Estimated by a model fitted to DFT

[ML-predicted r2SCAN] zinc-blende GaSb, Hf(i) carrying total charge 0: migration barrier = 1.52 eV
[ML-r2SCAN] silicon, vacancy-assisted Ga on Si sites (with V_Si) with charge -2: migration barrier = 1.18 eV
[ML-estimated HSE06] rutile SnO2 (P42/mnm), nearest-neighbor pair of an extra, interstitial Cu atom and a Mo_Sn substitution (remark: shallow levels aren't counted): energy of the +4/+3 transition above the valence band top = 0.72 eV
[estimated HSE06] rutile TiO2 (P42/mnm), interstitial Fe beside Nb in place of one Ti atom (remark: shallow levels aren't counted): thermodynamic +5/+4 level above the valence band = 0.18 eV
[ML-estimated HSE06] crystalline InGaZnO4, with Ga and Zn ordered in rows, Al at a site normally held by Ga as a nearest neighbour of interstitial Cr (remark: shallow levels aren't counted): +3/+2 thermodynamic level (from VBM) = 1.27 eV
[ML-predicted HSE06] fluorite CaF2, In substituting for Ca directly beside the Mo_Ca substitutional defect (remark: shallow levels aren't counted): ε(-2/-3) above the valence band maximum = 9.34 eV
[estimated HSE06] zinc-blende AlAs, Ca substituting for Al beside C substituting for As: binding energy (positive if they attract) (between neutral defects) = 0.76 eV
[surrogate HSE06] α-Al2O3, lutetium on the aluminum site next to interstitial manganese: binding energy associated with Lu_Al(0) + Mn_i(0) → Lu_Al–Mn_i(0) = 0.38 eV
[ML-estimated HSE06] monoclinic Ga2O3, empty O lattice site and substitutional Re on the Ga site side by side (remark: shallow levels aren't counted): depth of the +5/+4 level below the CBM = 3.15 eV
[surrogate HSE06] bulk 2H-WS2, Mo_W-C_i pair: binding energy in the neutral charge state = 0.29 eV
[estimated HSE06] m-HfO2, complex of Na replacing a Hf atom and Re at a Hf site (remark: shallow levels aren't counted): 0/-1 thermodynamic level below the CBM = 3.03 eV
[ML-predicted HSE06] zinc-blende GaP, Be atom occupying a Ga site next to W on the Ga site: binding energy of the neutral pair = 1.84 eV